Estimates for ideal, clean interfaces

estimated r²SCAN+rVV10 run on NiS (11-20) [R3m]/PbI2 (0001) [P6_3mc] (remark: this method failed a lab check: work of separation) finished: work of separation = 0.3 J/m²
estimated r²SCAN+rVV10 run on RuO2 (110) [P4_2/mnm]/6H SiC (10-10) (remark: this method failed a lab check: work of separation) finished: work of separation = 3 J/m²
estimated r²SCAN+rVV10 run on Ag (001)/Pb-terminated PbTiO3 (100) (remark: this method failed a lab check: a work of adhesion's change between two substrates) finished: work of separation = 0.7 J/m²
estimated r²SCAN+rVV10 run on Pnma NiSi(111) on Pm-3m RuAl(110) finished: work of separation = 4.4 J/m²
estimated r²SCAN+rVV10 run on I4/mcm CuAl2(101) on Fm-3m Rh(100) finished: work of separation = 4.9 J/m²
estimated r²SCAN+rVV10 run on Cmcm Pd3S(110) on Cmcm NbB(001) finished: work of separation = 4.2 J/m²
estimated r²SCAN+rVV10 run on Ag (100) [Fm-3m]/RbLuS2 (10-14) [R-3m] (remark: this method failed a lab check: work of separation) finished: work of separation = 0.7 J/m²
estimated r²SCAN+rVV10 run on Ti2AlC (0001) [P6_3/mmc]/YSb (100) [Fm-3m] finished: work of separation = 2.5 J/m²